Read every value below as a machine-learned estimate of what the stated method would give, not as a calculation or measurement. Some random noise has been added.

The ML-estimated HSE functional places the binding energy (positive if they attract) (between neutral defects) for a pair made of fluorine incorporated on the oxygen sublattice and tantalum incorporated on the titanium sublattice in anatase titanium(IV) oxide at about 0.23 eV.
The ML-estimated r²SCAN+rVV10 prediction for the relaxed work of separation (cost per unit area of detaching the film, with the impurity on the more favourable face) of the Ni(001)/lithium niobate-type LiTaO3(11-20) stack with hydrogen at a coverage of 1/2 ML between the layers (remark: this method failed a lab check: a work of adhesion's change between two substrates) is 1.2 J m⁻².
In ML-estimated r²SCAN, the dopant segregation energy (positive if the dopant prefers the semiconductor interior to every interface site) associated with the Zr_i defect at the boundary between Ge(001) and a film of RuO2 (remark: an idealized interface) is -7.8 eV.
What does ML-estimated r²SCAN give for the segregation energy (negative when the best interface site is more stable than a site inside the semiconductor) of gallium on the Ge sublattice sitting between the TiAl3 film and the Ge(001) surface (remark: an idealized interface)? -0.77 eV.
The value we adopt for the ML-estimated HSE interstitial trapping energy of interstitial tungsten added to a complex of one vacancy and four Sb on adjoining lattice sites in diamond cubic Si (Fd-3m, No. 227) (remark: all defects neutral) is 1.5 eV.
